Estimated by a model fitted to DFT

- wurtzite GaN (P63mc), complex of a single P atom replacing N and Ta at a site normally held by Ga at nearest-neighbour separation: surrogate HSE06 binding energy (positive if they attract) (between neutral defects) 0.33 eV
- β-SiC, nearest-neighbour pair of substitutional S on the C site and an extra Fe atom between lattice sites: ML-estimated HSE06 neutral binding energy 0.06 eV
- ZrO2 (P21/c), Al_Zr + V_Zr complex in the -5 charge state, monoclinic: surrogate r2SCAN activation energy for migration 2.22 eV
- monoclinic HfO2, Cu at an interstitial site and an extra N atom between lattice sites on neighbouring sites: ML-predicted HSE06 binding energy of the complex formed via Cu_i(+1) + N_i(0) → Cu_i–N_i(+1) 0.82 eV
- alpha-Al2O3 (R-3c), nearest-neighbour pair of Ca at a site normally held by Al and the Si-on-O substitution: estimated HSE06 (remark: shallow levels aren't counted) E(+5/+3) − E_VBM 2.27 eV
- diamond cubic Si (Fd-3m), single N interstitial and substitutional Au on the Si site on neighbouring sites: estimated HSE06 Fermi-level-dependent binding energy at mid-gap 1.46 eV
- β-Ga2O3, nearest-neighbor pair of an O_i interstitial and a phosphorus atom occupying an oxygen site: estimated HSE06 binding energy (positive if they attract) (P_O(+1) + O_i(0) → P_O–O_i(+1)) 2.33 eV
- ZB GaAs, nearest-neighbour pair of Be substituting for Ga and a single In atom replacing Ga: estimated HSE06 pair binding energy (Be_Ga(-1) + In_Ga(0) → Be_Ga–In_Ga(-1)) 0.02 eV